Rough figures, taken from calculations and perturbed at random

approximate HSE06 hybrid DFT predicts that O on P's site next to a vacancy of P in zinc-blende GaP (space group F-43m) (remark: O_P–v_P(-1) can rearrange into a lower defect; the host may rearrange around O_P–v_P(-1); O_P–v_P(-2) can rearrange into a lower defect; O_P–v_P can rearrange into a lower defect) has a (-1/-2) charge transition level above the VBM of 2.14 eV.
approximate HSE06 hybrid DFT predicts that the Cl_S–Vac_S complex in 2H-WS2 has a (+1/0) charge transition level above the VBM of 0.47 eV.
approximate r2SCAN meta-GGA gives Au migration by the interstitial mechanism in Al2O3 (space group R-3c) (corundum, charge -1) (remark: In r2SCAN a form with the displaced host atom further from the guest, or the host further rearranged, lies up to 0.1 eV below the lowest compact form) a ΔE_m for 3D migration of 0.94 eV.
approximate HSE06 hybrid DFT predicts that the C_N–H_i complex in c-BN has a (0/-2) charge transition level above the VBM of 5.35 eV.
approximate HSE06 hybrid DFT predicts that the Si_C–Vac_C complex in 4H-SiC (remark: Si_C–v_C(-2) can rearrange into a lower defect; Si_C–v_C can rearrange into a lower defect) has a binding energy of the complex ((Si_C–Vac_C)′′ from Si_C× + Vac_C′′, > 0 is attractive) of 1.09 eV.
approximate HSE06 hybrid DFT gives the Sr_Hf–Y_Hf complex in o-HfO2 (space group Pca21, no. 29) a (-1/-3) charge transition level above the VBM of 1.61 eV.
approximate HSE06 hybrid DFT predicts that the F_O–Hf_Y complex in cubic Y2O3 has a (+2/0) charge transition level below the CBM of 1.4 eV.
approximate HSE06 hybrid DFT gives S on P's site next to a vacancy of In in zinc-blende InP (space group F-43m) (remark: S_P–v_In can rearrange into a lower defect) a (0/-1) charge transition level above the VBM of 0.06 eV.
approximate HSE06 hybrid DFT predicts that the B_Si–Mg_Si complex in alpha-quartz SiO2 (space group P3221, no. 154) (remark: the host may rearrange around Mg_Si(0)) has a binding energy of the complex ((B_Si–Mg_Si)′ from B_Si′ + Mg_Si×, > 0 is attractive) of 1.55 eV.
approximate r2SCAN meta-GGA gives migration of the K interstitial in wurtzite BeO (space group P63mc, no. 186) (+1 charge state) an E_mig within the (0 0 1) plane of 1.4 eV.
approximate HSE06 hybrid DFT predicts that the B_Mg–Ga_Mg complex in B1 MgO (remark: B_Mg–Ga_Mg(-2) has rearranged away from the named sites; B_Mg–Ga_Mg(-3) has rearranged away from the named sites; the host may rearrange around B_Mg–Ga_Mg(-3); some electrons of B_Mg–Ga_Mg(-3) may be the host's own) has a (-2/-3) charge transition level above the VBM of 6.69 eV.
approximate HSE06 hybrid DFT gives the W_Zr defect in m-ZrO2 a (+1/0) charge transition level above the VBM of 4.1 eV.
approximate r2SCAN meta-GGA predicts that Ga migration by the interstitial mechanism in Si3N4 (space group P63/m) (β-phase, charge +1) has a migration energy along [0 0 1] of 0.25 eV.
approximate HSE06 hybrid DFT predicts that As on N's site next to interstitial N in wurtzite GaN (space group P63mc) (remark: As_N–N_i(-1) is lower with its parts further apart) has a binding energy of the complex ((As_N–N_i)′ from As_N× + N_i′, > 0 is attractive) of -0.54 eV.
approximate r2SCAN meta-GGA gives vacancy-mediated Zr diffusion on the Ta sublattice in bcc Ta (space group Im-3m, no. 229) a ΔE_m for 3D migration of 0.86 eV.
approximate HSE06 hybrid DFT predicts that the Vac_Te–Vac_Te complex in zinc-blende ZnTe (remark: v_Te–v_Te can rearrange into a lower defect) has a (+2/0) charge transition level above the VBM of 1.17 eV.